Machine-learning estimates for known or invented materials (not simulated directly).

Within ML-r2SCAN, amorphous Sb14Ge14S57Se15 (remark: a learned potential made the glass) is found to have a static relative permittivity of 9.8.

Within ML-r2SCAN, amorphous Si68Li21Al11 oxide (remark: a learned potential made the glass) is found to have a static relative permittivity of 5.03.

Within ML-r2SCAN, amorphous Ge17In16S63Te4 (remark: a learned potential made the glass) is found to have a static relative permittivity of 10.9.

Within ML-r2SCAN, amorphous SiCaKOxNy (Si:Ca:K = 85:12:3, O:N = 69:31) (remark: a learned potential made the glass) is found to have a static relative permittivity of 6.56.

amorphous SiBOxNy (Si:B = 81:19, O:N = 16:84) was studied in ML-r2SCAN (remark: a learned potential made the glass), where its static relative permittivity equals 7.49.

Within ML-r2SCAN, amorphous LaAlOxNy (La:Al = 61:39, O:N = 90:10) (remark: a learned potential made the glass) is found to have a static relative permittivity of 20.2.

amorphous La46Al29Sc25 oxynitride with 36% N was studied in ML-r2SCAN (remark: a learned potential made the glass), where its static relative permittivity equals 22.1.

amorphous Si49La43P8 oxide was studied in ML-r2SCAN (remark: a learned potential made the glass), where its static relative permittivity equals 12.1.